Estimates for ideal, clean interfaces

Q: What does surrogate r2SCAN+rVV10 give for Hf₃Te₂(001) [I4/mmm]/Ho(0001) [P6₃/mmc]?
A: The W_sep is 1.48 J/m2.

Q: What does surrogate r2SCAN+rVV10 give for ZrSiS(001) [P4/nmm]/HfZrO₄(001) [P1̄] [baddeleyite (001)] (remark: this method failed a lab check: work of separation)?
A: The W_sep is 1.87 J/m2.

Task: estimate the surrogate r2SCAN+rVV10 result for LiBr(100) [Fm3̄m]/TaBO₄(110) [I4₁/amd].
Answer: W_sep 0.51 J/m2

Q: What does surrogate r2SCAN+rVV10 give for Fd-3m SrPd2(111) on P63/mmc Cd(0001)?
A: The W_sep is 1.74 J/m2.

Q: What does surrogate r2SCAN+rVV10 give for W(111) [Im3̄m]/RbNdSe₂(101̄1) [R3̄m] (remark: this method failed a lab check: work of separation)?
A: The W_sep is 1.36 J/m2.

Q: What does surrogate r2SCAN+rVV10 give for Ti₃O(101̄1) [P3̄1c]/HoTl(110) [Pm3̄m]?
A: The W_sep is 2.89 J/m2.

Task: estimate the surrogate r2SCAN+rVV10 result for ZrC(100) [Fm3̄m]/AuSn₄(010) [Ccce].
Answer: W_sep 1.72 J/m2

Task: estimate the surrogate r2SCAN+rVV10 result for Co(0001) deposited on Al-terminated Ti₃AlC₂(0001) (remark: this method has passed no lab check, and failed one on pairs that react).
Answer: W_sep 3.82 J/m2

Task: estimate the surrogate r2SCAN+rVV10 result for Pb(001) on RhSi(001) (FeSi structure) (remark: this method has passed no lab check, and failed one on pairs that react).
Answer: W_sep 1.44 J/m2

Task: estimate the surrogate r2SCAN+rVV10 result for I4/mmm Sr2ZnN2(001) on Pnma CuSbS2(001).
Answer: W_sep 0.99 J/m2

Task: estimate the surrogate r2SCAN+rVV10 result for Pd₂Si(112̄1) [P6̄2m]/FeF₂(101) [P4₂/mnm] (remark: this method failed a lab check: work of separation).
Answer: W_sep 0.98 J/m2

Task: estimate the surrogate r2SCAN+rVV10 result for P-3m1 Li2CeN2(0001) on P63mc ZnO(10-10).
Answer: W_sep 1.33 J/m2

Task: estimate the surrogate r2SCAN+rVV10 result for P-31c Ti6O(0001) on Pm-3m TmAu(111).
Answer: W_sep 3.3 J/m2

Q: What does surrogate r2SCAN+rVV10 give for Pd₃Sn(111) [Pm3̄m]/W(110) [Pm3̄n]?
A: The W_sep is 4.12 J/m2.

Q: What does surrogate r2SCAN+rVV10 give for Fm-3m Al(110) on Im-3m Fe(110)?
A: The W_sep is 3.63 J/m2.

Q: What does surrogate r2SCAN+rVV10 give for Pb(100) [Fm3̄m]/CaMoO₄(001) [I4₁/a] (remark: this method failed a lab check: work of separation)?
A: The W_sep is 0.37 J/m2.

Q: What does surrogate r2SCAN+rVV10 give for Pm-3n Cr3Si(110) on P6/mmm NbAu2(10-11)?
A: The W_sep is 4.4 J/m2.

Task: estimate the surrogate r2SCAN+rVV10 result for Cmcm Zr3AlN(010) on Fm-3m GdSb(100).
Answer: W_sep 2.66 J/m2

Q: What does surrogate r2SCAN+rVV10 give for ScPt₃(100) [Pm3̄m]/WSe₂(0001) [P6₃/mmc] (remark: this method failed a lab check: work of separation)?
A: The W_sep is 1.22 J/m2.

Task: estimate the surrogate r2SCAN+rVV10 result for Pb(001) deposited on AlN(101̄0) (remark: this method failed its lab check).
Answer: W_sep 0.95 J/m2

Q: What does surrogate r2SCAN+rVV10 give for Pd₃Te₂(021) [Cmcm]/AuSn(101̄0) [P6₃/mmc]?
A: The W_sep is 1.66 J/m2.

Task: estimate the surrogate r2SCAN+rVV10 result for YSi₂(101) [I4₁/amd]/CrO₂(100) [P4₂/mnm].
Answer: W_sep 2.63 J/m2

Task: estimate the surrogate r2SCAN+rVV10 result for CuMnAs(100) [P4/nmm]/PbTe(110) [Fm3̄m] (remark: this method failed a lab check: work of separation).
Answer: W_sep 1.02 J/m2

Task: estimate the surrogate r2SCAN+rVV10 result for ZrN(100) [Fm3̄m]/Ir(100) [Fm3̄m].
Answer: W_sep 3.89 J/m2

Q: What does surrogate r2SCAN+rVV10 give for KHoS₂(101̄4) [R3̄m]/Li₃As(101̄0) [P6₃/mmc]?
A: The W_sep is 0.64 J/m2.

Q: What does surrogate r2SCAN+rVV10 give for PrHg(111) [Pm3̄m]/NbSe₂(0001) [P6₃/mmc]?
A: The W_sep is 1.79 J/m2.

Task: estimate the surrogate r2SCAN+rVV10 result for Nb₃Pt(100) [Pm3̄n]/NaHF₂(011̄2) [R3̄m] (remark: this method failed a lab check: work of separation).
Answer: W_sep 1.03 J/m2

Task: estimate the surrogate r2SCAN+rVV10 result for Pm-3m Ba3SnO(100) on Pm-3m ErMg(110).
Answer: W_sep 1.39 J/m2

Q: What does surrogate r2SCAN+rVV10 give for DyH₂(111) [Fm3̄m]/Th(111) [Fm3̄m]?
A: The W_sep is 2 J/m2.

Task: estimate the surrogate r2SCAN+rVV10 result for In(001) [I4/mmm]/PaN(100) [Fm3̄m].
Answer: W_sep 1.51 J/m2

Q: What does surrogate r2SCAN+rVV10 give for P42/mnm Ti2N(110) on I4/mmm Pr2O2Te(101) (remark: this method failed a lab check: work of separation)?
A: The W_sep is 2.11 J/m2.

Task: estimate the surrogate r2SCAN+rVV10 result for Pd₃B(010) [Pnma]/SrPd₅(0001) [P6/mmm].
Answer: W_sep 2.94 J/m2